Estimates from a network trained on simulations for possibly hypothetical materials (not first-principles results).

| Compound | Space group | Functional | Result |
|---|---|---|---|
| YMgRh₄ | F4̄3m, #216 | ML-r²SCAN | plasma frequency 4.59 eV |
| ordered YPd₂Sn₀.₅Ge₁.₅ | P4̄m2, #115 | ML-r²SCAN | plasma frequency 5.02 eV |
| Zr₄W₂B₃C₃ | C2/c, #15 | ML-r²SCAN | plasma frequency 2.81 eV |
| Zr₃Nb₃CN₅ | P4mm, #99 | ML-r²SCAN | plasma frequency 6.24 eV |
| Ca2ScPd4Ge3 | P2/m | ML-r²SCAN | plasma frequency 3.37 eV |
| CaMgScZn2GeAu | P21/c | ML-r²SCAN | plasma frequency 3.02 eV |
| Ba₃Rh₂Zn₄ | C2/m, #12 | ML-r²SCAN+rVV10 | plasma frequency 3.06 eV |
| CaAuZn₂Ge | I4mm, #107 | ML-r²SCAN | plasma frequency 5.70 eV |
| Pd₄Pt₄Ga | Cmm2, #35 | ML-r²SCAN | plasma frequency 4.52 eV |
| AcMn₄P₁₂ | P3̄m1, #164 | ML-r²SCAN | plasma frequency 1.34 eV |
| Ta₃W₂Os | P4/mmm, #123 | ML-r²SCAN | plasma frequency 5.49 eV |
| Fe₇Co₄Ga | P4/mmm, #123 | ML-r²SCAN | plasma frequency 5.42 eV |
| BaLa₆Sc₂Sb₅O₁₆ | P4/mmm, #123 | ML-r²SCAN | plasma frequency 3.01 eV |
| La₂MgNi₉ | R3m, #160 | ML-r²SCAN, from the Fermi surface | ⟨ω_p⟩ 2.35 eV |
| CoGaNbS5 | P21/m | ML-r²SCAN+rVV10, from the Fermi surface | ⟨ω_p⟩ 1.15 eV |
| LaSrMn₂Si₄ | Pm, #6 | ML-r²SCAN | plasma frequency 1.92 eV |
| CaAg₄In₆ | I4̄2m, #121 | ML-r²SCAN | plasma frequency 4.48 eV |
| TiFePd₁₄ | P4/mmm, #123 | ML-r²SCAN | plasma frequency 4.24 eV |
| Mg₂Si₂Rh₃ | Pmm2, #25 | ML-r²SCAN | plasma frequency 4.36 eV |
| CaMgAgZn | F4̄3m, #216 | ML-r²SCAN, from the Fermi surface | ⟨ω_p⟩ 6.77 eV |
| Nb₄CuGe | P6₃mc, #186 | ML-r²SCAN | plasma frequency 2.75 eV |
| ErTa₁₂Ge₂H₁₂Rh₅ | I4/m, #87 | ML-r²SCAN | plasma frequency 2.77 eV |
| ScNi₂In | P6₃/mmc, #194 | ML-r²SCAN | plasma frequency 4.48 eV |
| Ti₃Zn₃Ga₂ | Cmcm, #63 | ML-r²SCAN | plasma frequency 2.50 eV |